Approximate values from a learned model for materials that may not exist (not first-principles results)

When a HfOs/β-Ga₂O₃(100) stack is calculated with ML-r2SCAN, the interface energy is -1.78 J/m².

We ran ML-r2SCAN on a Ru₂B₃/BP(110) stack and found that its interface energy is 1.94 J/m².

We ran ML-r2SCAN on an ErAu₂/O-terminated diamond(100) stack and found that its interface energy is -4.30 J/m².

When NbIr on 4H-SiC(0001) is calculated with ML-r2SCAN, the interface energy is 1.08 J/m².

We ran ML-r2SCAN on a ReB₂/c-BN(110) stack and found that its interface energy is 4.89 J/m².

When a ZrGe₂/β-Ga₂O₃(-201) stack is calculated with ML-r2SCAN, the interface energy is -1.88 J/m².

When a MoRh₃/AlP(001) stack is calculated with ML-r2SCAN, the interface energy is 0.47 J/m².

When ErGa3 on Ge(110) is calculated with ML-r2SCAN, the interface energy is 0.46 J/m².

We ran ML-r2SCAN on a La/c-BN(110) stack and found that its interface energy is 1.87 J/m².

When a Gd₃Si₅/InAlAs₂(110) stack is calculated with ML-r2SCAN, the interface energy is -0.03 J/m².

When a ZrAs/SiGe(100) stack is calculated with ML-r2SCAN, the interface energy is 1.03 J/m².

When a ScGe/O-terminated diamond(100) stack is calculated with ML-r2SCAN, the interface energy is -5.62 J/m².

We ran ML-r2SCAN on a Zr₃Au/Ga₂AsP(001) stack and found that its interface energy is -0.67 J/m².

When TiAl3 on CdS(0001) is calculated with ML-r2SCAN, the interface energy is 0.27 J/m².

We ran ML-r2SCAN on a LaGa₂/AlGaAs₂(110) stack and found that its interface energy is 0.31 J/m².

We ran ML-r2SCAN on an Yb₃Ge₅/BP(001) stack and found that its interface energy is 0.80 J/m².

When SrVO3 on Si(110) is calculated with ML-r2SCAN, the interface energy is -2.41 J/m².

We ran ML-r2SCAN on a VPt₂/3C-SiC(100) stack and found that its interface energy is 1.28 J/m².

When a Ta₂Co/c-BN(110) stack is calculated with ML-r2SCAN, the interface energy is 3.69 J/m².

We ran ML-r2SCAN on a NiSi₂/InAs(100) stack and found that its interface energy is 1.00 J/m².

When a MgAu/Ge(111) stack is calculated with ML-r2SCAN, the interface energy is 0.69 J/m².

We ran ML-r2SCAN on a Pt₃Pb/BeTe(001) stack and found that its interface energy is -0.09 J/m².

When NbZn3 on Ge(001) is calculated with ML-r2SCAN, the interface energy is 0.98 J/m².

We ran ML-r2SCAN on Cr on AlSb(001) and found that its interface energy is 1.59 J/m².

When a Ti₂Pd₃/3C-SiC(110) stack is calculated with ML-r2SCAN, the interface energy is 1.57 J/m².

When a NbGa₃/Ga₂AsP(001) stack is calculated with ML-r2SCAN, the interface energy is 1.07 J/m².

We ran ML-r2SCAN on a MoN/4H-SiC(000-1) stack and found that its interface energy is -2.77 J/m².

When a TaRh₃/ZnTe(110) stack is calculated with ML-r2SCAN, the interface energy is 1.11 J/m².

When ErS on In2AsP(001) is calculated with ML-r2SCAN, the interface energy is 0.11 J/m².

We ran ML-r2SCAN on a Be₅Au/c-BN(110) stack and found that its interface energy is 2.53 J/m².

When a LaTe/InAlAs₂(001) stack is calculated with ML-r2SCAN, the interface energy is 0.06 J/m².

When a ZrGa₂/GaN(000-1) stack is calculated with ML-r2SCAN, the interface energy is 0.97 J/m².